These calculated values have been blurred a little, so none is exact

α-Al2O3 (space group R-3c), first-neighbour pair formed by Hf occupying one Al site and a single O interstitial by approximate HSE06 (remark: the host may rearrange around Hf_Al–O_i(-2)) => location of ε(-1/-2) above the valence band edge 7.73 eV
wurtzite AlN, C at a site normally held by N immediately neighbouring substitutional C on the N site by approximate HSE06 => complex binding energy for total charge -1 0.11 eV